Learned estimates of DFT results (not calculations):

Task: estimate the ML-r2SCAN result for Sc2RhIr [Fm-3m].
Answer: incompressibility 168 GPa

Task: estimate the ML-HSE06+D3 result for Ca3Cd7(SeH)10Cl10 [P2/m].
Answer: heat of formation -0.99 eV per atom

Q: What does ML-r2SCAN+rVV10 give for a (010) slab of TiTaBi2 [P-1]?
A: The specific surface energy is 0.45 J/m².

Q: What does ML-r2SCAN+rVV10 give for glassy phosphorus lanthanum oxide (La/(P+La) = 0.15) (remark: a learned potential made the glass)?
A: The energy of formation is -2.52 eV per atom.

Q: What does ML-r2SCAN+rVV10 give for AgHgSBr [Pmma] (temperature: 300)?
A: The directionally averaged lattice thermal conductivity κ_l at room temperature for a monoisotopic composition (Peierls–Boltzmann equation, r2SCAN) is 0.39 W m⁻¹ K⁻¹.

Task: estimate the ML-r2SCAN result for one silicon and one tin atom with their lattice sites swapped in Cd2SnSiP4 [I-4] (charge: 0).
Answer: total energy change on exchanging the positions of two nearby atoms 0.11 eV

Task: estimate the ML-r2SCAN result for Cs7Gd2Bi4H7Se7O37 [P21].
Answer: conduction-band effective mass 1.81 m0

Q: What does ML-HSE06 give for interstitial Li in MgIn2SnAs4 [I-42m] (remark: further charges may be stable)?
A: The (+/0) level relative to the valence band maximum is 0.93 eV.